A fitted model's guesses for real and hypothetical materials.

- Ga₀.₈₇₅In₀.₁₂₅P/GaSb₀.₁₂₅As₀.₈₇₅ heterojunction grown on In₀.₂₅Al₀.₇₅As(001): ML-HSE06 + spin-orbit coupling (remark: this method failed a lab check) CBM of GaAs₀.₈₇₅Sb₀.₁₂₅ relative to In₀.₁₂₅Ga₀.₈₇₅P -0.19 eV
- Si₁₄H₆Br₂Te₄ in #14: ML-HSE estimated E_gap 1.94 eV
- Sn on InAlP2(001): ML-r²SCAN interfacial energy γ 0.37 J/m2
- (001) Na₇Hf₂₁Sc₃GaN₃₂ surface in #111: ML-r²SCAN specific surface energy 0.68 J/m2
- Ge in P63/mmc, dilute Al solute: ML-r²SCAN heat of solution with respect to the pure elemental solute 0.24 eV
- a-Sb₁₇Ge₁₅Te₆₂S₆: an ML model of a learned potential mass density 5.52 g/cm3
- Ba₈IrZn₂ in #19: ML-r2SCAN+rVV10 shear modulus μ 6.1 GPa
- TiTa₄N₅ in #87: ML-r2SCAN+rVV10 K0 356 GPa